# Properties predicted by machine learning for known or invented materials

HfGeS (001) (P4/nmm) | ML-r2SCAN meta-GGA | WF: 4.6 eV
CoGeSb (101̄) (P2/m) | ML-r2SCAN meta-GGA | WF: 4.6 eV
Mn₂Pt₂Ge (100) (C2/m) | ML-r2SCAN meta-GGA | WF: 4.0 eV
Rh₂AuGa₂ (301) (P4/mbm) | ML-r2SCAN meta-GGA | WF: 4.8 eV
PrCuSbH (101) (P4/nmm) | ML-r2SCAN meta-GGA | WF: 3.9 eV
AlCo (110) (Pm3̄m) | ML-r2SCAN meta-GGA | WF: 4.9 eV
ZrNbAlB₆ (001) (Pmma) | ML-r2SCAN meta-GGA | WF: 4.5 eV
AcRh₂Pd₂ (001) (P4/nmm) | ML-r²SCAN+rVV10 | WF: 3.2 eV